ML-HSE gives the (10-11) facet of YBr₃ [P-3c1, No. 165] (from the bulk band edges) an ionization energy of 8.32 eV. ML-HSE gives Te_Cd in MnCd₂Te₃ [Cc, No. 9] (remark: further charges may be stable) a charge-state transition level (+/0) referenced to the VBM of 0.54 eV.